Estimated by a model fitted to DFT

| compound | functional | remark | result |
|---|---|---|---|
| Dy(10-10) (P63/mmc) on Na(110) (Im-3m) | ML-estimated r2SCAN+rVV10 | - | separation work 0.88 J/m2 |
| TiAlN2(001) (P4/mmm) [rock salt (100)] on Ba2ZrO4(110) (I4/mmm) | ML-estimated r2SCAN+rVV10 | this method failed a lab check: work of separation | separation work 1.28 J/m2 |
| Cu3Au(111) on a C40-type NbSi2(0001) substrate | ML-estimated r2SCAN+rVV10 | this method has passed no lab check, and failed one on pairs that react | ideal work of separation (W_sep) 3.23 J/m2 |
| CrB4(101) (Pnnm) on HfSe3(001) (P21/m) | ML-estimated r2SCAN+rVV10 | this method failed a lab check: work of separation | separation work 0.74 J/m2 |
| P4/mbm Hf3Si2(110) on P6/mmm LaGa2(0001) | ML-estimated r2SCAN+rVV10 | - | separation work 3.41 J/m2 |
| Rb2S(110) (Fm-3m) on Ca3WO6(010) (P21/c) | ML-estimated r2SCAN+rVV10 | - | separation work 1.16 J/m2 |
| Pd3Sn(111) (Pm-3m) on TiSe2(0001) (P-3m1) | ML-estimated r2SCAN+rVV10 | - | separation work 0.95 J/m2 |
| TeO3(10-11) (R-3c) on CaSc2O4(001) (Pnma) | ML-estimated r2SCAN+rVV10 | - | separation work 1.79 J/m2 |